formula  space group  functional  result
zirconium gold germanide Zr2AuGe  Amm2  ML-r²SCAN  plasma energy 3.54 eV
Ti2CrNiAs8  P-3  ML-r²SCAN, from the Fermi surface  ⟨ωp⟩ 2.08 eV
zirconium lead carbide Zr6Pb2C5  P-3m1  ML-r²SCAN  plasma energy 3.66 eV
Y-Sc-Pd compound Y3ScPd12  P4/mmm  ML-r²SCAN  plasma energy 4.13 eV